junction between Hg0.1875Cd0.8125S and In0.5625Al0.4375As, (001) orientation, at the in-plane lattice constant of GaSb / ML-HSE06+SOC / predicted energy gap of In0.5625Al0.4375As 0.92 eV
junction between Al0.5Ga0.5N and Mg0.375Zn0.625O, (10−10) orientation, at the in-plane lattice constant of GaN / ML-HSE06+SOC / predicted energy gap of Mg0.375Zn0.625O 3.51 eV
junction between Zn0.3125Cd0.25Mg0.4375S and Zn0.625Cd0.375S, (001) orientation, at the in-plane lattice constant of GaAs / ML-HSE06+SOC / predicted energy gap of Zn0.625Cd0.375S 2.63 eV
junction between In0.5Ga0.5As and InAs0.0625P0.9375, (001) orientation, at the in-plane lattice constant of InAs / ML-HSE06+SOC / predicted energy gap of InAs0.0625P0.9375 0.93 eV
junction between ZnSe0.4375Te0.5625 and AlAs0.5625Sb0.4375, (001) orientation, at the in-plane lattice constant of ZnTe / ML-HSE06+SOC / predicted energy gap of AlAs0.5625Sb0.4375 1.40 eV
Zn0.0625Cd0.0625Mg0.875S/In0.5Al0.5As on InP(001) / ML-HSE06+SOC / predicted energy gap of In0.5Al0.5As 1.45 eV
junction between Cd0.9375Mg0.0625Se and AlAs0.375Sb0.625, (001) orientation, at the in-plane lattice constant of InP / ML-HSE06+SOC / predicted energy gap of AlAs0.375Sb0.625 1.45 eV
junction between Hg0.3125Mg0.6875S and Al0.125Ga0.875As, (001) orientation, at the in-plane lattice constant of GaAs / ML-HSE06+SOC / predicted energy gap of Al0.125Ga0.875As 1.45 eV
junction between In0.8125Al0.1875P and In0.5Al0.5As0.25P0.75, (001) orientation, at the in-plane lattice constant of GaAs / ML-HSE06+SOC / predicted energy gap of In0.5Al0.5As0.25P0.75 2.06 eV
junction between In0.4375Ga0.5625As and GaAs0.625P0.1875Sb0.1875, (110) orientation, at the in-plane lattice constant of Ge / ML-HSE06+SOC / predicted energy gap of GaAs0.625P0.1875Sb0.1875 1.22 eV
junction between Al0.25Ga0.75As and Al0.625Ga0.375P0.5Sb0.5, (001) orientation, at the in-plane lattice constant of GaAs / ML-HSE06+SOC / predicted energy gap of Al0.625Ga0.375P0.5Sb0.5 1.23 eV
GaSb/InAs0.25P0.75 on InP(001) / ML-HSE06+SOC / predicted energy gap of InAs0.25P0.75 1.09 eV
Al0.125Ga0.875P0.625Sb0.375/Cd0.125Mg0.875Se on InP(001) / ML-HSE06+SOC / predicted energy gap of Cd0.125Mg0.875Se 3.14 eV
junction between Zn0.5625Cd0.4375Se and In0.375Al0.5Ga0.125As, (001) orientation, at the in-plane lattice constant of In0.75Al0.25As / ML-HSE06+SOC / predicted energy gap of In0.375Al0.5Ga0.125As 1.22 eV
junction between In0.375Al0.625As0.625P0.375 and MgS, (001) orientation, at the in-plane lattice constant of GaAs / ML-HSE06+SOC / predicted energy gap of MgS 4.51 eV
In0.4375Ga0.5625As/Al0.25Ga0.75As on GaAs(110) / ML-HSE06+SOC / predicted energy gap of Al0.25Ga0.75As 1.63 eV
In0.75Al0.25As/In0.3125Ga0.6875As0.25Sb0.75 on GaSb(001) / ML-HSE06+SOC / predicted energy gap of In0.3125Ga0.6875As0.25Sb0.75 0.284 eV
junction between GaAs0.125Sb0.875 and InAs, (001) orientation, at the in-plane lattice constant of GaAs / ML-HSE06+SOC / predicted energy gap of InAs 0.368 eV
Cd0.625Mg0.375Te/Cd0.6875Mg0.3125Se0.1875Te0.8125 on CdTe(001) / ML-HSE06+SOC / predicted energy gap of Cd0.6875Mg0.3125Se0.1875Te0.8125 1.60 eV
GaAs0.5Sb0.5/In0.1875Al0.8125As0.125Sb0.875 on GaSb(110) / ML-HSE06+SOC / predicted energy gap of In0.1875Al0.8125As0.125Sb0.875 1.36 eV
Al0.75Ga0.25As/In0.3125Ga0.6875As0.8125P0.1875 on GaAs(001) / ML-HSE06+SOC / predicted energy gap of In0.3125Ga0.6875As0.8125P0.1875 1.08 eV
junction between In0.25Ga0.75As and In0.3125Al0.6875As, (110) orientation, at the in-plane lattice constant of GaAs / ML-HSE06+SOC / predicted energy gap of In0.3125Al0.6875As 1.57 eV
junction between Zn0.1875Cd0.8125Se and Hg0.0625Cd0.9375Se, (001) orientation, at the in-plane lattice constant of GaSb / ML-HSE06+SOC / predicted energy gap of Hg0.0625Cd0.9375Se 1.24 eV
junction between In0.125Ga0.875As0.125Sb0.875 and Si, (110) orientation, at the in-plane lattice constant of Si0.03Ge0.97 / ML-HSE06+SOC / predicted energy gap of Si 0.98 eV
junction between GaAs0.4375P0.5625 and In0.625Ga0.375P, (001) orientation, at the in-plane lattice constant of GaAs / ML-HSE06+SOC / predicted energy gap of In0.625Ga0.375P 1.74 eV
junction between In0.5Ga0.5As and In0.5625Al0.4375As0.75Sb0.25, (001) orientation, at the in-plane lattice constant of InAs / ML-HSE06+SOC / predicted energy gap of In0.5625Al0.4375As0.75Sb0.25 0.85 eV
junction between In0.1875Ga0.8125As0.625Sb0.375 and Zn0.375Cd0.1875Mg0.4375Se, (001) orientation, at the in-plane lattice constant of InP / ML-HSE06+SOC / predicted energy gap of Zn0.375Cd0.1875Mg0.4375Se 2.52 eV
Si0.0625Ge0.9375/In0.125Ga0.875As0.625P0.375 on GaAs(001) / ML-HSE06+SOC / predicted energy gap of In0.125Ga0.875As0.625P0.375 1.48 eV
junction between AlAs0.3125P0.6875 and Zn0.625Mg0.375Se, (001) orientation, at the in-plane lattice constant of MgS / ML-HSE06+SOC / predicted energy gap of Zn0.625Mg0.375Se 2.68 eV
junction between In0.0625Al0.9375As0.5625Sb0.4375 and Si0.375Ge0.625, (001) orientation, at the in-plane lattice constant of Si0.5Ge0.5 / ML-HSE06+SOC / predicted energy gap of Si0.375Ge0.625 0.94 eV
junction between MgS0.875Te0.125 and In0.6875Ga0.3125As0.4375Sb0.5625, (001) orientation, at the in-plane lattice constant of In0.875Al0.125As / ML-HSE06+SOC / predicted energy gap of In0.6875Ga0.3125As0.4375Sb0.5625 0.188 eV
CdS0.625Te0.375/In0.1875Al0.8125As0.25Sb0.75 on Hg0.0625Cd0.9375Se(110) / ML-HSE06+SOC / predicted energy gap of In0.1875Al0.8125As0.25Sb0.75 1.43 eV